Approximate values from a learned model (not first-principles results):

| crystal | space group | system | functional | remark | result |
|---|---|---|---|---|---|
| HfV3Sn4Pt6WSe24 | No. 1 | - | ML-r2SCAN+rVV10 | - | G-modulus 25.0 GPa |
| LaCuSe2 | No. 189 | - | ML-r2SCAN, averaged at 300 K, over all directions | - | mean hole effective mass mh* 0.85 m0 |
| Ag2CdSnS4 | I-42m | In on Cd's site | ML-r2SCAN+rVV10 with HSE06 band edges | further charges may be stable | (+/0) charge transition level above the VBM 1.27 eV |
| amorphous Ca76Al24 oxide | - | - | ML-r2SCAN+rVV10 | a learned potential made the glass | tensile modulus 79 GPa |
| amorphous Fe77B7P12Co4 | - | - | ML-r²SCAN | a learned potential made the glass; the modulus is about 15% above a fully relaxed glass's | tensile modulus 151 GPa |
| SrCaMg8Ag2 | No. 189 | - | ML-r²SCAN | - | ħω_p 4.88 eV |
| Mg2Al2SiAs4 | No. 59 | - | ML-r2SCAN, quasi-harmonic to first order | - | average linear CTE at 300 K (r2SCAN) 9.9 ×10⁻⁶ K⁻¹ |
| CsAgSiTeS2 | No. 12 | - | ML-r2SCAN+rVV10 | - | average electron effective mass 0.79 m0 |
| Sr | No. 141 | cobalt dissolved at low concentration | ML-r²SCAN | - | heat of solution with respect to the pure elemental solute 1.38 eV |
| AgScO2(0001) (R-3m)/CuAlTe2(001) (I-42d) heterojunction | - | - | ML-r2SCAN+rVV10 with HSE06 band edges | - | valence band discontinuity ΔEv (positive if higher in AgScO2) -0.51 eV |
| MnAu3O6 | No. 65 | - | ML-PBEsol+U | without LO-TO splitting | maximum zone-center phonon frequency (no LO-TO splitting) 691 cm⁻¹ |
| CuCoGeS4 | No. 74 | - | ML-HSE06 | - | high-frequency dielectric constant 10.3 |
| Hf3AlN(010) (Cmcm) contact on Ba2ZrS4(001) (I4/mmm) | - | - | ML-r2SCAN+rVV10 with HSE06 band edges | this method failed a lab check | ΦBn -1.01 eV |
| Y9Mg3Ga17O42 | No. 5 | O vacancy | ML-HSE06 | further charges may be stable | (+/0) charge transition level above the VBM 2.96 eV |
| Ta7Ga3Si2O3 | No. 5 | - | ML-PBEsol + spin-orbit coupling | - | electron-phonon resistivity at 300 K 79 μΩ-cm |
| Ga(100) (Cmce) contact on KAgO(110) (I4/mmm) | - | - | ML-r2SCAN+rVV10 with HSE06 band edges | this method failed a lab check | ΦBn 0.57 eV |